Estimates for ideal, clean interfaces

Calculations on α-Ti3AlC2(0001)/hexagonal Hf5Si3(0001) with estimated r²SCAN+rVV10 yield a work per unit area to separate the interface into two free surfaces of 4.23 J/m^2.

With estimated r²SCAN+rVV10, we obtain for fluorite-type NiSi2(110)/hexagonal TlInS2(0001) (remark: this method failed a lab check: work of separation) a work per unit area to separate the interface into two free surfaces of 0.37 J/m^2.